A fitted model's guesses for real and hypothetical materials:

Within ML-r2SCAN+U, a (001)-oriented surface of Si₂MoO₆ [C2/c] is found to have a VBM depth below vacuum of 6.43 eV.

Within ML-r2SCAN+rVV10 with HSE06 band edges, a film of strontium metaantimonate (112̄0) on silica(001) [P4₁2₁2] is found to have a ΔEv (SrSb₂O₆ relative to SiO₂) of -0.05 eV.

the Cd₂SeTe(001)–Mg₂Cu interface was studied in ML-r2SCAN with HSE06 band edges (remark: this method failed a lab check), where its n-SBH equals -0.28 eV.

1L-GaSe on a zirconium silicon selenide electrode was studied in ML-r2SCAN+rVV10 with HSE06 band edges (remark: this method failed a lab check), where its n-SBH equals 1.60 eV.

Within ML-HSE06 hybrid DFT, the (01-1) surface of S2O3F2 [P-1] (from the bulk band edges) is found to have a VBM depth below vacuum of 8.48 eV.

Ni in dilute solid solution in Mn [I4̄3m] was studied in ML-r2SCAN meta-GGA, where its solution energy relative to the elemental solute equals -0.53 eV.

Sulfur-site nitrogen (NS) in MgCaS₂ [P4̄m2] (growth conditions most conducive to defect formation) was studied in ML-r2SCAN+rVV10 with HSE06 band edges (remark: further charges may be stable), where its formation energy with the Fermi level at midgap equals 1.92 eV.

Sr₁₉.₄Si₁₃.₂Al₈.₇O₅₈.₈ glass was studied in an ML model of a learned potential, where its density ρ equals 3.57 g/cm^3.